Compound, Symmetry, System, Functional, Remark, Result
trigonal Ta₂N(10-10) on top of trigonal HfTe₂(0001), -, -, ML-r2SCAN+rVV10, this method failed a lab check, work of separation 1.35 J/m²
CaCr3Ti4O12, Im-3, -, ML-r2SCAN+U, -, hole mass 6.3 m_e
Se₉H₁₆Cl₂TiO₈Pr, "P-1, No. 2", -, ML-r2SCAN+rVV10, 4f levels left out, predicted band gap 0.86 eV
CaTa₃CoSnGe, "P-1, No. 2", -, ML-r²SCAN, -, plasma frequency 2.06 eV
Cr3Si on SiGe(001), -, -, ML-r2SCAN with HSE06 band edges, this method failed a lab check, electron barrier 0.68 eV
Ti₆Co₅Pt, "Immm, No. 71", -, ML-r²SCAN, -, phonon-limited resistivity at 300 K 38.1 μΩ cm
tetragonal Sn(100) on top of orthorhombic HfSi₂(021), -, -, ML-r2SCAN+rVV10, this method failed a lab check, work of separation 1.37 J/m²
RbThBr₆, "R-3, No. 148", -, ML-r2SCAN+rVV10, without LO-TO splitting, top optical phonon 196 cm-1
bcc tantalum, -, Bi as a dilute alloying solute, ML-r²SCAN, -, heat of solution from its element 0.73 eV
Ti2S5, C2, -, ML-r2SCAN+rVV10, -, predicted band gap 0.39 eV
LiCaMgInTe4, I-4, -, ML-r2SCAN+rVV10, -, bulk modulus 28.5 GPa
"a-ZrO₂–BaPt interface, with 2 O/nm² at the interface", -, -, ML-r²SCAN, a learned potential made the glass, unrelaxed work of separation 2.49 J/m²
amorphous S70Zn24Ge6 oxide, -, -, ML-r²SCAN, a learned potential made the glass, static dielectric constant 6.35
LiSbWO₆, "P312, No. 149", -, ML-r²SCAN, -, hole mass 3.4 m_e
Hf₆C₃S₂O, "P6₃/mmc, No. 194", -, ML-r²SCAN, -, phonon-limited resistivity at 300 K 29.1 μΩ cm
amorphous Si66Ga19Ni15 oxynitride with 23% N, -, -, ML-r2SCAN with HSE06's shift, a learned potential made the glass; this method failed a lab check, predicted Tauc gap 4.51 eV